Estimates, from a fitted model

# ML-estimated elastic constant C11 [GPa]; ML-estimated Youngs modulus [GPa]; ML-estimated volume per atom V₀ [Å³]; ML-estimated hardness [GPa]; ML-estimated formation enthalpy [eV/atom]
Rh15Al26 = 267 208 14.33 7.2 -0.87
LiBrO3 (P2_13, No. 198) = 64 48.2 13.33 2.6 -0.73
Ho2TeF4 = 149 94 16.55 4.3 -3.70
rubidium copper trifluoride (P6_3/mmc, No. 194) = 66 60 14.66 2.3 -2.38
LaMn = 62 44.7 25.8 1.6 -0.01
GdTiNb10W15 = 327 228 17.22 7.6 -0.03
ZrCoSi3Cl18 = 21.3 16.7 27.0 1.2 -1.48
Te0.95Se0.05 = 33.9 40.7 33.5 0.76 -0.02
Y(RhP)2 (I4/mmm, No. 139) = 267 213 15.43 6.8 -1.16
RbBr0.95Cl0.05 = 33.0 16.7 40.5 0.08 -2.04
KNbSe3 = 45.1 34.7 26.8 1.4 -1.05
YCo2P2C (I4/mmm, No. 139) = 314 245 13.03 9 -0.78
Ce2FeO4 = 217 140 13.95 6.8 -3.17
SrSc = 33.9 29.9 38.1 0.59 0.01
Ba0.2Sr0.8Te = 74 52 37.8 1.4 -1.98
TaFeV = 338 238 14.21 10 -0.12
Mg0.99Fe0.01O2Li2 = 232 196 8.80 4.7 -2.48
In0.9Pb0.1 = 47.9 18.9 26.3 0.41 -0.05
Lu2Ge17 = 126 108 19.60 4.2 -0.18
AgP(HO2)2 = 61 33.8 11.08 1.9 -1.55
Sr3Nb2ZnO9 (Pm-3m, No. 221) = 244 175 12.87 9 -3.04
CuIn3Mg2 = 86 63 21.1 2.6 -0.16
HoCr2 = 135 91 17.55 4.3 0.05
Zn3Al2(SiO4)3 = 294 227 9.52 14 -2.88
Hf2ZrW4O18 = 150 92 17.19 5.7 -2.74
Zr0.19Sc0.81O1.9524 = 302 232 11.34 10 -3.62
Na0.564K0.036CoO2 = 181 90 11.08 5.8 -1.45
Sr3CaNb2O9 = 218 177 13.88 7.4 -3.25
Zr0.94V0.06C = 455 393 13.04 27 -1.02
Ag0.92Pd0.08 = 148 98 16.82 1.8 -0.03
MnCu2Ge = 120 86 13.02 2.9 -0.07
Ta0.73Mo0.27 = 309 200 17.39 4.4 -0.11